In place of calculations or measurements, all entries below give a machine-learned model's estimate of what the named method would yield. Some random noise has been added.

Estimated HSE06 total binding energy (neutral cluster relative to all its separate neutral parts, positive if bound) for the dopant-decorated vacancy Bi2SV in Ge: about 5.80 eV.
Modelling one O atom in an interstitial position at the interface between YPb2 and Si(001) (remark: an idealized interface) with estimated r2SCAN, one finds that the segregation energy (final minus initial energy as the dopant leaves the semiconductor interior for the best interface site) is about -0.71 eV.
For reference, the estimated HSE06 trap binding energy (last interstitial only, all species neutral, positive if trapped) for a vacancy whose nearest neighbours include two Te in Ge with the Zn interstitial attached is 3.0 eV.
The table lists the estimated HSE06 binding energy (energy released when two neutral defects form a neutral pair) for the 1NN complex of a single As atom replacing Al with one Mo atom in an interstitial position in wurtzite AlN as 1.3 eV.
Using estimated r2SCAN, we find that the segregation energy (best interface site versus semiconductor bulk, negative values favour pile-up) for the Yb3Si5 (AlB2 type with ordered vacancies)/Ge(001) heterointerface hosting the Zr_i defect (remark: an idealized interface) is -1.5 eV.
With exchange and correlation described by estimated HSE06, the association energy (energy released on pairing, with all species neutral) for the 1NN complex of an extra B atom between lattice sites with Nb occupying one Ga site in InGaAs2 is 1.1 eV.
The estimated HSE06 data give the neutral complex binding energy for an extra Mn atom on the monolayer and a single O atom replacing Se in adjacent positions in the monolayer WSe2 lattice as 0.90 eV.
At the estimated HSE06 level, the neutral-state binding energy for an interstitial N atom immediately neighbouring one Co atom in an interstitial position in Sc2O3 (Ia-3) is 4.85 eV.
